Estimates, from a fitted model

For each compound: ML-estimated enthalpy of formation [eV per atom]; ML-estimated atomic volume [Å³]
Th7Cu3 = -0.15 26.5
SrAc2Cl8 = -2.86 28.4
PuCr2 = 0.02 16.39
ThMn5 = -0.11 16.19
UIrO5 = -2.25 13.57
U₃Te₃Au₄O₂₄ = -1.54 15.23
Pt₄UGaPr₂ = -0.98 21.1
UH₇Cl₅C₇ = -0.41 15.19